Estimated by a model fitted to DFT

- BaNbO3 (110) [Pm-3m] on a LaMg (110) [Pm-3m] substrate: ML-estimated r2SCAN+rVV10 work of separation (WoS) 2.4 J m-2
- Ir2Si (001) [Pnma] on a Nd2O2Se (01-11) [P-3m1] substrate: ML-estimated r2SCAN+rVV10 (remark: this method failed a lab check: work of separation) work of separation (WoS) 1.5 J m-2
- Pbcn Mo2C(101) on P63/mmc Hf2S(10-10): ML-estimated r2SCAN+rVV10 work of separation (WoS) 3.6 J m-2
- TbMg (110) [Pm-3m] on a ZnO (11-20) [P63mc] substrate: ML-estimated r2SCAN+rVV10 (remark: this method failed a lab check: work of separation) work of separation (WoS) 2.7 J m-2